These calculated values have been blurred a little, so none is exact

1. zinc-blende GaP (F-43m), Cd on Ga's site next to a vacancy of P: approximate HSE06 depth of the +2/0 level below the CBM 1.97 eV
2. wurtzite GaN (P63mc), Mn occupying one Ga site with the Mg-on-Ga substitution as its nearest neighbour: approximate HSE06 0/-1 transition level relative to the CBM (downward) 2.1 eV
3. α-quartz SiO2 (P3221), S_O substitution beside Hf in place of one Si atom: approximate HSE06 (remark: some electrons of Hf_Si–S_O(-2) may be the host's own; the host may rearrange around Hf_Si–S_O(-2)) charge transition level (0/-2) below the conduction band minimum 0.57 eV